Estimates for ideal, clean interfaces

| compound | method | work per unit area to separate the interface into two free surfaces [J m⁻²] |
|---|---|---|
| Pd₄Se (001) [P4̄2₁c] on top of TaNi₂ (110) [I4/mmm] | ML-r²SCAN+rVV10 | 4.32 |
| In (110) [I4/mmm] on top of ScS (100) [Fm3̄m] | ML-r²SCAN+rVV10 | 0.83 |